Neither calculated nor measured, every value below is a machine-learned model's estimate of what the named method would find. Some random noise has been added.

Result for a pair of adjacent defects in silicon comprising Ag at a site normally held by Si and a single Mn atom replacing Si, ML-estimated HSE06 level, binding energy (separated minus paired, all defects neutral): about 0.42 eV.
Modelling the Pd(111)/ZrO2(210) (polar orthorhombic hafnia structure) junction incorporating 0.19 ML of S (remark: not checked against measurements) with ML-estimated r2SCAN, one finds that the relaxed separation work is about 0.63 J/m².
Entry for the 1NN complex of Y at a site normally held by Ti with Cr at an interstitial site in rutile TiO2: ML-estimated HSE06 binding energy (cost of moving the two defects far apart, all species neutral) = about 3.70 eV.
The table lists the ML-estimated r2SCAN interfacial dopant segregation energy for Nb at an interstitial site at the plane of contact between amorphous In0.8Nb0.2O1.7 and Si(001) (remark: an idealized interface; a learned potential made the glass) as about -0.56 eV.
Estimated relaxed film-substrate work of separation for N-ended TaN(10-12) (tungsten carbide structure) covered first with C at a dose of 1.3e15 cm^-2 and then with NiAl(110) (remark: not checked against measurements) (ML-estimated r2SCAN): 1.2 J/m2.
Q: What is the ML-estimated HSE06 neutral-pair binding energy for SiGe, ordered as zinc blende (the real alloy is random) containing a single Ru atom replacing Ge and the Y-on-Ge substitution as nearest neighbours? A: 1.13 eV.
